This document contains no calculations or measurements, only machine-learned estimates of what each named method would give. Some random noise has been added.

ML-DFT (r2SCAN) puts the segregation energy (dopant energy at the best interface site minus that inside the semiconductor) for Y2Au (relaxed from COD 2018284) on Si (001) with the Pt_i defect at the interface (remark: an idealized interface) at -2.97 eV.
The value we adopt for the ML-hybrid DFT (HSE06) binding energy (> 0 is attractive) for neutral defects of interstitial Ta neighboring a F substitutional on N in hexagonal boron nitride is 3.4 eV.
Evaluating the segregation energy (final minus initial energy as the dopant leaves the semiconductor interior for the best interface site) for the Lu5Si3/Si (001) interface with a single hydrogen interstitial (remark: an idealized interface) with ML-DFT (r2SCAN) gives -0.8 eV.
Using ML-DFT (r2SCAN), we find that the work of separation (relaxed, with the impurity staying on whichever surface gives the lower energy) for Ni (111) on Ta-ended ε-TaN-type TaN (0001) with 7.1e14 fluorine atoms per square centimetre trapped beneath the film (remark: not checked against measurements) is about 1.45 J/m^2.
Q: What is the ML-DFT (r2SCAN) work of separation after relaxation for Si-ended CoSi (111) coated with Na (110), with hydrogen impurities at 1.1e15 cm⁻² at the boundary (remark: not checked against measurements)? A: 1.2 J/m^2.
We consider a cobalt atom occupying a gallium lattice site next to a niobium atom occupying a gallium lattice site in zinc-blende gallium arsenide (F-43m, cubic), for which the ML-hybrid DFT (HSE06) pairing energy (neutral defects, isolated defects minus complex) is about 0.66 eV.
When N_Te–Bᵢ in cubic ZnTe is treated with ML-hybrid DFT (HSE06), the complex binding energy (> 0 is attractive) for neutral pair from neutral constituents is 4.8 eV.
Turning to a Cu dopant on a Zn site adjacent to an interstitial vanadium atom in cubic ZnS, the ML-hybrid DFT (HSE06) binding energy of the complex (neutral pair from neutral constituents, energy released on pairing) amounts to about 3.5 eV.
With the ML-hybrid DFT (HSE06) functional, the binding energy (positive if they attract) (between neutral defects) for a Sn atom occupying a Ca lattice site neighboring a Pd interstitial defect in fluorite calcium fluoride works out to about 1.6 eV.
Applied to the HfRu/Si (001) interface with interstitial zirconium (remark: an idealized interface), ML-DFT (r2SCAN) gives the segregation energy (dopant energy at the best interface site minus that inside the semiconductor) as -1.8 eV.
Within ML-hybrid DFT (HSE06), the complex binding energy (neutral pair from neutral constituents, isolated defects minus complex) for Bi at the F position complexed with an interstitial Ta atom in cubic calcium fluoride (CaF<sub>2</sub>) (No. 225) comes to 4.59 eV.
Within the ML-DFT (r2SCAN) approximation, the segregation energy for one carbon atom in an interstitial position at the interface of HfNi2Si2 on Si (111) (remark: an idealized interface) takes the value about -2.0 eV.
Note that the ML-DFT (r2SCAN) interface segregation energy for boron at an interstitial site at the Ge (111) face beneath a layer of Nb5Si3 (remark: an idealized interface) is -2.43 eV.
